Surrogate-model predictions

crystal & theory & remark & work of separation [J/m²] \\
\hline
Li$_2$Te (111)/PbTe (111) interface & estimated r2SCAN+rVV10 & - & 0.5 \\
ScPt$_3$ (100)/ScSe (100) interface & estimated r2SCAN+rVV10 & - & 3.2 \\
TeO$_2$ (101)/RuSb$_2$ (110) interface & estimated r2SCAN+rVV10 & - & 0.5 \\
Al$_2$TiO$_5$ (010)/Ge (111) interface & estimated r2SCAN+rVV10 & - & 1.2 \\
Rh(001) on Y-ended YB2(0001) (aluminium diboride structure) & estimated r2SCAN+rVV10 & this method has passed no lab check, and failed one on pairs that react & 4.7 \\
bcc W (111)/K (110) interface & estimated r2SCAN+rVV10 & - & 1.2 \\
KAuO$_2$ (010)/CdSnP$_2$ (100) interface & estimated r2SCAN+rVV10 & - & 0.2 \\
TaTe$_4$ (100)/Nb$_3$Si$_2$ (100) interface & estimated r2SCAN+rVV10 & - & 2.2 \\
Ti$_5$Si$_3$ (10-10)/NbP (103) interface & estimated r2SCAN+rVV10 & - & 3.9 \\
Im-3m Mo(110) on I-42d CuBSe2(110) & estimated r2SCAN+rVV10 & this method failed a lab check: work of separation & 2.5 \\
TiRe (110)/Pd (110) interface & estimated r2SCAN+rVV10 & - & 5.1 \\
hexagonal NbN (10-10)/NiAs (10-10) interface & estimated r2SCAN+rVV10 & - & 1.3 \\
Hf$_3$Si$_2$ (100)/δ-NbN (100) interface & estimated r2SCAN+rVV10 & - & 2.9 \\
Li$_3$TaO$_4$ (001)/VFeSb (100) interface & estimated r2SCAN+rVV10 & - & 1.2 \\
Cu$_2$ZnGeSe$_4$ (101)/GaSb (110) interface & estimated r2SCAN+rVV10 & - & 0.8 \\
WO$_3$ (001)/MgGeN$_2$ (010) interface & estimated r2SCAN+rVV10 & - & 0.9 \\
LiTl (100)/K$_2$SnCl$_6$ (100) interface & estimated r2SCAN+rVV10 & this method failed a lab check: work of separation & 1.3 \\
tetragonal YSi$_2$ (001)/GaP (110) interface & estimated r2SCAN+rVV10 & this method failed a lab check: work of separation & 1.1 \\
P63/mmc Cd(0001) on P-3m1 CaMg2Sb2(0001) & estimated r2SCAN+rVV10 & this method failed a lab check: work of separation & 0.7 \\
Ag (100)/Fe$_3$O$_4$ (100) interface & estimated r2SCAN+rVV10 & - & 1.3 \\
ScAlN$_2$ (110) [wurtzite (10-10)]/cubic CdS (110) interface & estimated r2SCAN+rVV10 & - & 1.3 \\
Al (111)/ErAs (100) interface & estimated r2SCAN+rVV10 & - & 1.1 \\
Bi$_2$Ru$_2$O$_7$ (100)/Ni$_2$Si (100) interface & estimated r2SCAN+rVV10 & - & 2.1 \\
Pt$_2$Te$_3$ (0001)/Bi$_2$O$_2$S (021) interface & estimated r2SCAN+rVV10 & this method failed a lab check: work of separation & 0.3 \\
PdCoO$_2$ (0001)/MgPSe$_3$ (0001) interface & estimated r2SCAN+rVV10 & this method failed a lab check: work of separation & 2.3 \\
Fm-3m YP(100) on Pm-3m TmAu(100) & estimated r2SCAN+rVV10 & - & 1.8 \\
1T'-MoTe$_2$ (001)/W$_2$C (111) interface & estimated r2SCAN+rVV10 & - & 1.7 \\
CoSi (100)/IrGe$_4$ (0001) interface & estimated r2SCAN+rVV10 & - & 2.8 \\
I4/mmm ZrH2(101) on Fm-3m CaO(100) & estimated r2SCAN+rVV10 & this method failed a lab check: work of separation & 0.6 \\
Zr-ended ZrB$_2$ (0001) covered by Y (0001) & estimated r2SCAN+rVV10 & this method has passed no lab check, and failed one on pairs that react & 2.9 \\
Tl (0001)/Ba$_2$ZnBi$_2$ (010) interface & estimated r2SCAN+rVV10 & this method failed a lab check: work of separation & 0.7 \\
HfSiO$_4$ (100) covered by Cd (0001) & estimated r2SCAN+rVV10 & this method failed a lab check: a work of adhesion's change between two substrates & 0.5 \\